Rough figures, taken from calculations and perturbed at random

Compound; Symmetry; Case; Theory; Remark; Result
wurtzite AlN; -; complex of S at a N site and Ti substituting for Al; approximate HSE06; -; binding energy when E_F lies at the valence band's top -0.58 eV
β-Ga2O3; -; complex of Mg at a site normally held by Ga and substitutional Cl on the O site at nearest-neighbour separation; approximate HSE06; -; fixed-charge binding energy for Cl_O(+1) + Mg_Ga(-1) → Cl_O–Mg_Ga(0) 1.21 eV
3C-SiC; -; nearest-neighbour pair of B at a site normally held by C and a single C vacancy; approximate HSE06; -; binding energy (positive if they attract) (B_C(-1) + v_C(0) → B_C–v_C(-1)) 0.34 eV
wurtzite GaN; -; nearest-neighbour pair of Al occupying one Ga site and an interstitial Li atom; approximate HSE06; -; binding energy (positive if they attract) (between neutral defects) -0.4 eV
polar orthorhombic HfO2; Pca21; substitutional Ti on the Hf site paired with the O_i defect at nearest-neighbour distance; approximate HSE06; the host may rearrange around O_i(+2); fixed-charge binding energy (q = +2) 0.88 eV
α-quartz SiO2; -; N_O substitutional defect next to a single N atom replacing O; approximate HSE06; "the host may rearrange around N_O–N_O(0); N_O–N_O(0) may not be converged"; pair binding energy at total charge 0 1.04 eV
c-Si; -; C on Si's site next to P on Si's site; approximate HSE06; -; binding energy (attraction positive) for C_Si(0) + P_Si(+1) → C_Si–P_Si(+1) -0.25 eV
sinoite (Si2N2O); -; B-on-Si substitution with Al on the Si sublattice as its nearest neighbour; approximate HSE06; -; binding energy (positive if they attract) (Fermi level at the valence band's top) 0.41 eV